# Learned estimates of DFT results for possibly hypothetical materials (not calculations)

compound	symmetry	case	functional	surface energy [J/m^2]
intermetallic LaCu2Ir3	P6/mmm	(20-21) surface plane	ML-r²SCAN	1.9